{"compound": "Ca3Se", "space_group": "Pmm2", "method": "ML-r²SCAN+rVV10", "smallest principal Drude plasma energy ħω_p [eV]": 1.57}